Estimates from a network trained on simulations for materials that may not exist (not calculations)

We ran ML-r²SCAN+rVV10 on a SnNb₂O₆ (100)/cubic C (111) stack, lattice match 2 and found that its interface dipole barrier is -1.05 eV.
When monoclinic N₂H₈PdI₆ (P2₁/c) is calculated with ML-r²SCAN+rVV10 shifted to the HSE06 gap, the ideal PCE at 0.5 μm absorber thickness (direct transitions only) is 24.5 %.
When orthorhombic AuPd₂La₉ (Imm2) is calculated with ML-DFT-r2SCAN (remark: probably metallic, and in good metals electrons carry most of the heat), the minimum lattice thermal conductivity κ_min is 0.313 W/mK.
When Na2BiIO6 (P21/c) is calculated with ML-r²SCAN + SOC, the conduction-band spin-splitting constant α is 0.0000 eV Å.
We ran ML-DFT-r2SCAN on orthorhombic In₃Ca₂Ge₄F₂₁ (Pnma) and found that its universal anisotropy is 0.79.
We ran ML-DFT-r2SCAN on tetragonal SrZnV₆ (P4/mmm) and found that its absolute DOS spin polarization at E_F is 0.0 %.
We ran ML-DFT-r2SCAN on tetragonal Ni₁₂Hf₃W (P4/mmm) and found that its (ρλ)_max (worst transport axis) is 46.9 ×10⁻¹⁶ Ω m².
When orthorhombic NiMg₇Te₈O₁₆ (Amm2) is calculated with ML-DFT-r2SCAN, the interband ε_2 at 1 eV is 2.39.
We ran ML-r²SCAN shifted to the HSE06 gap on rhombohedral K₇TaSe₆O₂₄ (R3̄) and found that its ordinary-ray index of refraction at a wavelength of 589 nm is 1.66.
We ran ML-DFT-r2SCAN on monoclinic GaIn₃Ca₃ (C2/m) and found that its longitudinal elastic wave velocity (v_l) is 3.94 km/s.
When Pb2Se3(TeSe3) (Cm) is calculated with ML-DFT-r2SCAN, the atomisation energy per atom is 2.80 eV/atom.
When tetragonal PdIrLaGe₂ (I4̄m2) is calculated with ML-DFT-r2SCAN, the interband ε_2 at 3 eV is 10.6.
When orthorhombic Ga₃Zr₃Cr₂ (Pmmm) is calculated with ML-DFT-r2SCAN, the interband ε_2 at 0.5 eV is 49.
When orthorhombic CuLa₄LiO₈ (Cmmm) (at 300 kelvin) is calculated with ML-r²SCAN+U, the median phonon mean free path for heat conduction is 12.9 nm.
We ran ML-DFT-r2SCAN on hexagonal InHf₂N (P6₃/mmc) and found that its estimated SOC-corrected band gap is 0.00 eV.
When TlSCN (Pbcm) is calculated with ML-DFT-r2SCAN, the electron polaron mass is 1.11 mₑ.